Surrogate-model predictions for materials that may not exist (not calculations).

formula	space group	case	theory	remark	result
(01-12) Mo3Se2 surface	R-3m	-	ML-r2SCAN	-	work function 4.50 eV
melt-quenched amorphous Sn19.3Zn8.1W6.4O66.1	-	-	ML-r2SCAN+rVV10	a learned potential made the glass	density ρ 6.49 g/cm^3
Na2Se (111) [Fm-3m] on top of Ni4Bi2O (001) [I4/mmm]	-	-	ML-r2SCAN+rVV10	this method failed a lab check	interfacial work of separation 0.52 J/m^2
(100) Bi3FeO6 surface	Cmc21	-	ML-RPBE	-	DFT-RPBE CO adsorption energy -0.02 eV
Ca-ended orthorhombic perovskite-structured CaZrO3 (010)–Rh (111) interface	-	-	ML-r2SCAN+rVV10	this method failed a lab check	interfacial work of separation 1.33 J/m^2
ordered Mg0.5Cd0.5Se	I-42d	S_Se defect	an ML model of the study of a defect (r2SCAN, against HSE06's band edges, with one trapped carrier's self-interaction removed)	further charges may be stable	formation energy of the defect with the Fermi level at mid-gap, under growth conditions that favour it 0.21 eV
melt-quenched amorphous gallium-antimony-tellurium-selenium (11 at.% Ga, 16 at.% Sb, 8 at.% Te and 65 at.% Se)	-	-	ML-r2SCAN+rVV10	a learned potential made the glass	density ρ 4.95 g/cm^3
R-3m Bi2Se3(0001) on Fd-3m Ge(111), fit 2	-	-	ML-r2SCAN+rVV10 with HSE06 band edges	-	valence band offset (film relative to the substrate) -0.74 eV
CrTeO4	Cmmm	-	ML-r2SCAN+U	-	orientation-averaged linear expansion coefficient α(300 K) 5.2 ppm/°C
Ba2Ge3W2S11	C2	-	ML-r2SCAN+rVV10	-	compression modulus 33.9 GPa
(001) MgCd3Sb8O24 surface	P1	from the bulk band edges	ML-r2SCAN	-	E_vac − E_VBM 7.70 eV
(11-20) Ta2MoC3 surface	P63/mmc	-	ML-PBEsol	-	work function 4.44 eV
In0.5625Ga0.4375As0.3125P0.6875/AlP heterojunction, strained to GaAs (001)	-	-	ML-HSE06 with spin–orbit coupling	this method failed a lab check	conduction band offset (second layer relative to the first layer) -0.24 eV
La2CuAlS5	Cmc21	-	ML-HSE06	-	predicted band gap Eg 1.69 eV
SrCuSn	Pnma	Cu_Sr + Sr_Cu antisite pair, charge: 0	ML-r2SCAN	-	formation energy of a close antisite pair 2.53 eV
Hf2Zr3Ti	P-6m2	-	ML-r2SCAN	-	plasma frequency 3.35 eV
Cr2NiPd2	I4/mmm	-	ML-PBEsol with spin–orbit coupling	-	ρ(300 K) 32.0 μΩ·cm
BaTiO3 (11-20) [R3m]/ZnO (0001)A [P63mc], fit 2	-	-	ML-r2SCAN+rVV10 with HSE06 band edges	-	valence band offset (film relative to the substrate) -0.36 eV
monolayer SnO on TiC(100)	-	-	ML-r2SCAN+rVV10	-	unrelaxed work of adhesion 0.77 J/m^2
(102) Dy2AlS surface	Cmcm	-	ML-r2SCAN	-	work function 3.31 eV
Li2S (111) [Fm-3m]/Zn2SnO4 (001) [Imma] [spinel (100)]	-	-	ML-r2SCAN+rVV10 with HSE06 band edges	-	valence band offset (film relative to the substrate) 0.73 eV
interface between YIr2 and GaN (10-10)	-	-	ML-r2SCAN	-	interfacial energy γ 1.17 J/m^2
SiNi24Ir8Rh3	C2/m	-	ML-r2SCAN	-	G 113 GPa
Mo2B on AlSb(110)	-	-	ML-r2SCAN	-	interfacial energy γ 1.48 J/m^2